Machine-learning estimates for real and hypothetical materials (not simulated directly):

Task: estimate the ML-r2SCAN+rVV10 and r2SCAN result for Au2BaSiSeS3 (space group P1).
Answer: energy-harvesting figure of merit FOM_max 1.03 GPa

Task: estimate the ML-r2SCAN and HSE06 result for AlBi3O6 (space group Cmc21).
Answer: energy-harvesting figure of merit FOM_max 10.76 GPa

Q: What does ML-r²SCAN give for LaBi(PO4)2 (space group I-4m2)?
A: The energy-harvesting figure of merit FOM_max is 9.30 GPa.

Q: What does ML-r2SCAN+U and HSE06 give for Ti2MnBa3O9 (space group P63mc)?
A: The energy-harvesting figure of merit FOM_max is 0.58 GPa.

Task: estimate the ML-r²SCAN result for ordered Mg0.5Hg0.5S (space group P3m1).
Answer: energy-harvesting figure of merit FOM_max 3.21 GPa

Q: What does ML-r²SCAN give for AgCrAl2O4 (space group P-6m2)?
A: The energy-harvesting figure of merit FOM_max is 0.10 GPa.

Task: estimate the ML-r²SCAN result for RhYTe (space group F-43m).
Answer: energy-harvesting figure of merit FOM_max 0.37 GPa

Task: estimate the ML-r2SCAN+rVV10 and r2SCAN result for BiTeI (space group P63mc).
Answer: energy-harvesting figure of merit FOM_max 0.05 GPa

Task: estimate the ML-r²SCAN result for Ga4CdP4S (space group R3m).
Answer: energy-harvesting figure of merit FOM_max 0.10 GPa

Q: What does ML-r²SCAN give for ordered Mg0.5Zn0.5Te (space group I-42d)?
A: The energy-harvesting figure of merit FOM_max is 0.01 GPa.

Q: What does ML-r²SCAN give for In2Cu2O2MnSe (space group P21)?
A: The energy-harvesting figure of merit FOM_max is 1.39 GPa.

Q: What does ML-r2SCAN+rVV10 and r2SCAN give for GeP2Se3S3 (space group R3)?
A: The energy-harvesting figure of merit FOM_max is 0.35 GPa.